Estimates from a network trained on simulations (not calculations):

Calculations on a (001)-oriented FeNi3Ge3In surface in Pm, monoclinic with ML-r2SCAN yield a γ_surf of 1.25 J m-2.